Estimates for ideal, clean interfaces

We ran ML-r²SCAN+rVV10 on TiPtSn(110) covered by Au(100) (remark: this method failed a lab check: work of separation) and found that its work of separation is 2.75 J/m².

We ran ML-r²SCAN+rVV10 on the Re(0001)/Cu₂O(111) interface (remark: this method failed a lab check: a work of adhesion's change between two substrates) and found that its work of separation is 2.89 J/m².

When LaCrO₃(001) covered by rhombohedral LaAlO₃(11-20) is calculated with ML-r²SCAN+rVV10, the work of separation is 3.59 J/m².

When BiOF(001) covered by orthorhombic SrZrO₃(010) is calculated with ML-r²SCAN+rVV10, the work of separation is 0.87 J/m².

When Cu₂ZnGeTe₄(100) covered by Fe(110) is calculated with ML-r²SCAN+rVV10 (remark: this method failed a lab check: work of separation), the work of separation is 1.96 J/m².

When CuGaSe₂(110) covered by TbMg(100) is calculated with ML-r²SCAN+rVV10 (remark: this method failed a lab check: work of separation), the work of separation is 2.48 J/m².

When Pb(001) on HfSi2(101) (C49 structure) is calculated with ML-r²SCAN+rVV10 (remark: this method has passed no lab check, and failed one on pairs that react), the work of separation is 1.22 J/m².

We ran ML-r²SCAN+rVV10 on Mo₂B(101) covered by Cu₆Sn₅(001) and found that its work of separation is 3.48 J/m².

When P42/mnm RuO2(101) on Pa-3 CoS2(100) is calculated with ML-r²SCAN+rVV10, the work of separation is 0.66 J/m².

When Ru(0001) on Ta3N5(011) (pseudobrookite structure) is calculated with ML-r²SCAN+rVV10 (remark: this method failed its lab check), the work of separation is 2.14 J/m².

When PrPt₂(110) covered by TmIn₃(100) is calculated with ML-r²SCAN+rVV10, the work of separation is 2.91 J/m².

When Im-3m V(100) on I4/mmm TaNi2(001) is calculated with ML-r²SCAN+rVV10, the work of separation is 4.5 J/m².

We ran ML-r²SCAN+rVV10 on the TiAl(101)/Ta-ended tungsten carbide-type TaN(10−12) interface (remark: this method has passed no lab check, and failed one on pairs that react) and found that its work of separation is 3.56 J/m².

When R-3m RbDyO2(0001) on Fd-3m ZnRh2O4(111) is calculated with ML-r²SCAN+rVV10, the work of separation is 1.31 J/m².

When HfSe₂(0001) covered by NiSi₂(111) is calculated with ML-r²SCAN+rVV10 (remark: this method failed a lab check: work of separation), the work of separation is 0.54 J/m².

We ran ML-r²SCAN+rVV10 on NbRh₃(100) covered by Ti₅Si₃(10-10) and found that its work of separation is 5.11 J/m².